Estimates from a network trained on simulations for materials that may not exist (not calculations)

Within ML-r2SCAN, HfWCrLa (P4mm, no. 99) is found to have an interband ε2 (0.75 eV) of 45.

Within ML-r2SCAN+rVV10, Y6Sb2As3Se (C2/m, no. 12) is found to have an interband ε2 (0.75 eV) of 0.6.

MgZrScPt2Au (P-62m) was studied in ML-r2SCAN, where its interband ε2 (0.75 eV) equals 47.

Within ML-r2SCAN, Zr2Co3Cu (P63/mmc) is found to have an interband ε2 (0.75 eV) of 63.

Sc3Au4Al7 (P-62m, no. 189) was studied in ML-r2SCAN, where its interband ε2 (0.75 eV) equals 47.

SrRh6Ag6 (Immm, no. 71) was studied in ML-r2SCAN, where its interband ε2 (0.75 eV) equals 64.

Y2ZnBi4 (P-4m2, no. 115) was studied in ML-r2SCAN+rVV10, where its interband ε2 (0.75 eV) equals 22.

Within ML-r2SCAN, Hf2Co3Ni4 (C2/m) is found to have an interband ε2 (0.75 eV) of 58.

PdMn2Al (Amm2, no. 38) was studied in ML-r2SCAN, where its interband ε2 (0.75 eV) equals 38.

Mn2CuZn (P4/mmm, no. 123) was studied in ML-r2SCAN, where its interband ε2 (0.75 eV) equals 36.

Within ML-r2SCAN, VMoNi14 (P4/mmm, no. 123) is found to have an interband ε2 (0.75 eV) of 89.

IrMg6Ge2 (P-62m, no. 189) was studied in ML-r2SCAN, where its interband ε2 (0.75 eV) equals 27.

Within ML-r2SCAN, ordered Sr3Mg1.5Zn0.5 (P2_1/m, no. 11) is found to have an interband ε2 (0.75 eV) of 48.

MgScBr (R-3m) was studied in ML-r2SCAN+rVV10, where its interband ε2 (0.75 eV) equals 9.

Mg3Nb4Al2 (Fdd2, no. 43) was studied in ML-r2SCAN, where its interband ε2 (0.75 eV) equals 49.

MgSrPdAu (P6/m, no. 175) was studied in ML-r2SCAN, where its interband ε2 (0.75 eV) equals 43.